N<sub>Te</sub> in Nd<sub>4</sub>N<sub>2</sub>Te<sub>3</sub> (Pnma) was studied in ML-hybrid DFT (HSE06) (remark: further charges may be stable; 4f levels left out), where its donor level (+1/0) above E<sub>v</sub> equals 0.5 eV.